Surrogate-model predictions

estimated r2SCAN+rVV10 run on Ti3Se4(10-10) [P63/m]/AuZn(100) [Pm-3m] finished: ideal work of separation (W_sep) = 1.36 J m⁻²
estimated r2SCAN+rVV10 run on SrMg2Sb2(0001) [P-3m1]/BaAl2O4(0001) [P6322] finished: ideal work of separation (W_sep) = 1.56 J m⁻²
estimated r2SCAN+rVV10 run on Pb(111) [Fm-3m]/ZnSnSb2(100) [I-42d] (remark: this method failed a lab check: work of separation) finished: ideal work of separation (W_sep) = 0.66 J m⁻²
estimated r2SCAN+rVV10 run on Cu6Sn5(110) [C2/c]/RuAl(100) [Pm-3m] finished: ideal work of separation (W_sep) = 4.24 J m⁻²
estimated r2SCAN+rVV10 run on P63/mmc InGaO3(0001) on P63/mmc CuScO2(10-10) finished: ideal work of separation (W_sep) = 1.71 J m⁻²
estimated r2SCAN+rVV10 run on SrS(100) [Fm-3m]/CuInTe2(001) [I-42d] finished: ideal work of separation (W_sep) = 0.38 J m⁻²
estimated r2SCAN+rVV10 run on CuS(0001) [P63/mmc]/Bi2Ti4O11(201) [C2/c] (remark: this method failed a lab check: work of separation) finished: ideal work of separation (W_sep) = 0.64 J m⁻²
estimated r2SCAN+rVV10 run on Im-3m Fe(110) on R-3m KLuS2(10-14) (remark: this method failed a lab check: work of separation) finished: ideal work of separation (W_sep) = 1.18 J m⁻²